Estimated by a model fitted to DFT

{"compound": "monoclinic HfO2", "space_group": "P21/c", "system": "Zr_Hf-K_i pair", "method": "ML-estimated HSE06", "binding energy for E_F pinned at mid-gap [eV]": 0.05}
{"compound": "4H-SiC", "system": "vacancy on the Si site beside Bi replacing a Si atom", "method": "ML-estimated HSE06", "binding energy at E_F = mid-gap [eV]": 1.19}
{"compound": "zinc-blende InP", "system": "Li_In substitutional defect next to Be occupying one In site", "method": "surrogate HSE06", "energy released by the reaction Be_In(-1) + Li_In(-2) → Be_In–Li_In(-3) [eV]": -0.59}
{"compound": "quartz-type GeO2", "system": "nearest-neighbor pair of a Cl_O substitution and an Ag_Ge substitution", "method": "ML-predicted HSE06", "binding energy of the complex formed via Ag_Ge(-3) + Cl_O(+1) → Ag_Ge–Cl_O(-2) [eV]": 3.24}
{"compound": "diamond-cubic Ge", "space_group": "Fd-3m", "system": "F_i defect next to La on the Ge sublattice", "method": "surrogate HSE06", "remark": "shallow levels aren't counted", "transition level above valence band (-1/-2) [eV]": 0.64}
{"compound": "h-BN", "space_group": "P63/mmc", "system": "one Li atom in an interstitial position with Mg occupying one B site as its nearest neighbour", "method": "ML-predicted HSE06", "binding energy (positive if they attract) (Fermi level at mid-gap) [eV]": 2.32}
{"compound": "rutile SnO2", "space_group": "P42/mnm", "system": "first-neighbour pair formed by Zr occupying one Sn site and the Hf-on-Sn substitution", "method": "ML-HSE06", "remark": "shallow levels aren't counted", "transition level for +1/0 relative to the VBM [eV]": 0.3}
{"compound": "diamond cubic Si", "space_group": "Fd-3m", "system": "interstitial Be atom as a nearest neighbour of Se on the Si sublattice", "method": "ML-estimated HSE06", "remark": "shallow levels aren't counted", "+1/0 charge-state transition energy above the VBM [eV]": 0.82}
{"compound": "quartz (SiO2)", "space_group": "P3221", "system": "Nb atom occupying a Si site next to a N atom at an interstitial site", "method": "ML-estimated HSE06", "association energy for Nb_Si(+1) + N_i(+1) → Nb_Si–N_i(+2) [eV]": -0.86}
{"compound": "Y3Al5O12", "space_group": "Ia-3d", "system": "+3 state of diffusing Sb interstitials, garnet", "method": "ML-r2SCAN", "long-range migration barrier [eV]": 1.37}
{"compound": "hafnon, HfSiO4", "system": "Ga on O's site next to Sn on Hf's site", "method": "surrogate HSE06", "remark": "shallow levels aren't counted", "transition level above valence band (-2/-3) [eV]": 5.81}
{"compound": "α-Al2O3", "space_group": "R-3c", "system": "B_Al-Na_i complex", "method": "ML-predicted HSE06", "remark": "shallow levels aren't counted", "transition level above valence band (+2/+1) [eV]": 0.53}
{"compound": "β-Ga2O3", "system": "Se_O–V_O pair, q = +2", "method": "ML-estimated r2SCAN", "diffusion barrier [eV]": 2.36}
{"compound": "LaAlO3", "system": "Ta in interstitial configuration, q = +3, rhombohedral", "method": "ML-r2SCAN", "migration barrier [eV]": 2.05}
{"compound": "ZrO2", "space_group": "P42/nmc", "system": "O-site N with an adjacent O vacancy in charge state -1, tetragonal", "method": "ML-estimated r2SCAN", "migration barrier [eV]": 2.29}
{"compound": "cubic Y2O3", "space_group": "Ia-3", "system": "1NN complex of a single Si atom replacing Y with one Zn atom in place of a host Y atom", "method": "ML-HSE06", "energy released by the reaction Si_Y(+1) + Zn_Y(-1) → Si_Y–Zn_Y(0) [eV]": 0.82}